* C17H19N (No. 194): ML-r2SCAN+rVV10 bulk modulus 11.4 GPa
* Ba2AsO5 (No. 62), (101) face, from the bulk band edges: ML-HSE06 ionization energy 6.10 eV